Estimates for ideal, clean interfaces

Compound	Functional	Remark	W$_{sep}$ [J m⁻²]
lanthanum monoselenide (100) (Fm-3m)/SrAgP(10-12) (P6$_{3}$/mmc) interface	surrogate r2SCAN+rVV10	this method failed a lab check: work of separation	1.11
Zr$_{3}$Ge(100) (P4$_{2}$/n)/silicon(100) (Fd-3m) interface	surrogate r2SCAN+rVV10	this method failed a lab check: work of separation	3.56
TiAlN$_{2}$(001) (P4/mmm) [rock salt (100)]/HoMg(100) (Pm-3m) interface	surrogate r2SCAN+rVV10	-	2.22
I4/mmm Gd2BiO2(001) on P4/mmm MnIr(101)	surrogate r2SCAN+rVV10	-	2.93
6H SiC(10-10) on I4/mmm PbF4(001)	surrogate r2SCAN+rVV10	-	3.51
platinum(II) sulfide (101) (P4$_{2}$/mmc)/lithium chloride (100) (Fm-3m) interface	surrogate r2SCAN+rVV10	-	0.6
pentavanadium trisilicide (100) (I4/mcm)/iridium oxide (110) (P4$_{2}$/mnm) interface	surrogate r2SCAN+rVV10	-	5.32
gold(110) (Fm-3m)/V$_{3}$S(101) (I-42m) interface	surrogate r2SCAN+rVV10	-	2.94
CuZn(110) on PbF2(110) (fluorite structure)	surrogate r2SCAN+rVV10	this method failed a lab check: a work of adhesion's change between two substrates	0.46
zirconium nitride (100) (Fm-3m)/bismuth vanadate (010) (Pbcn) interface	surrogate r2SCAN+rVV10	this method failed a lab check: work of separation	1.86
Fd-3m HfMo2(111) on P63/mmc Ti2AlC(0001)	surrogate r2SCAN+rVV10	-	5.47
P4/mbm Hf3Ge2(111) on Fm-3m NaCl(100)	surrogate r2SCAN+rVV10	this method failed a lab check: work of separation	0.51
TiAlN$_{2}$(110) (P4/mmm) [rock salt (100)]/barium fluoride (110) (Fm-3m) interface	surrogate r2SCAN+rVV10	this method failed a lab check: work of separation	0.83
lanthanum(110) (Fm-3m)/BaPd(010) (Cmcm) interface	surrogate r2SCAN+rVV10	-	1.07
W(110) on LiYF4(112) (scheelite structure)	surrogate r2SCAN+rVV10	this method failed a lab check: a work of adhesion's change between two substrates	0.63
thorium monophosphide (100) (Fm-3m)/calcium zirconate (010) (Pnma) interface	surrogate r2SCAN+rVV10	this method failed a lab check: work of separation	1.89
tantalum diantimonide (20-1) (C2/m)/platinum(100) (Fm-3m) interface	surrogate r2SCAN+rVV10	-	3.06
rhodium(111) (Fm-3m)/tin dioxide (100) (P4$_{2}$/mnm) interface	surrogate r2SCAN+rVV10	this method failed a lab check: work of separation	1.64
magnesium diboride (10-11) (P6/mmm)/chromium disilicide (10-10) (P6$_{2}$22) interface	surrogate r2SCAN+rVV10	this method failed a lab check: work of separation	3.25
hafnium digermanide (021) (Cmcm)/YbHg(110) (Pm-3m) interface	surrogate r2SCAN+rVV10	-	1.93
P-4m2 Si3Ge(112) [diamond structure (110)] on P-4m2 InGaP2(100) [zincblende (110)]	surrogate r2SCAN+rVV10	-	2.47
Fm-3m Pt(100) on Fm-3m Ca(110)	surrogate r2SCAN+rVV10	-	3.96
Pm-3m ScPd3(111) on P63/mmc Dy(0001)	surrogate r2SCAN+rVV10	-	3.27
MgAu(111) (Pm-3m)/lanthanum dihydride (111) (Fm-3m) interface	surrogate r2SCAN+rVV10	-	1.68
protactinium(110) (I4/mmm)/NaHoS$_{2}$(10-14) (R-3m) interface	surrogate r2SCAN+rVV10	this method failed a lab check: work of separation	1.93
LaRh(010) (Cmcm)/cadmium silicon arsenide (110) (I-42d) interface	surrogate r2SCAN+rVV10	this method failed a lab check: work of separation	1.57
hafnium(0001) (P6$_{3}$/mmc)/Zr$_{3}$AlN(010) (Cmcm) interface	surrogate r2SCAN+rVV10	-	3.59
Ta$_{2}$Se(001) (P4/nmm)/V$_{3}$S(110) (I-42m) interface	surrogate r2SCAN+rVV10	-	1.27
PtCoO$_{2}$(01−12) (delafossite type) with a barium(110) overlayer	surrogate r2SCAN+rVV10	this method has passed no lab check, and failed one on pairs that react	2.31
NdHg(100) (Pm-3m)/LaCuO$_{3}$(10-14) (R-3c) interface	surrogate r2SCAN+rVV10	-	5.4
P4/mmm TiAl(101) on P-31c Ti6O(10-10)	surrogate r2SCAN+rVV10	-	3.5
Cu$_{3}$Al(001) (Pmmn)/cadmium sulfide (10-10) (P6$_{3}$mc) interface	surrogate r2SCAN+rVV10	this method failed a lab check: work of separation	1.09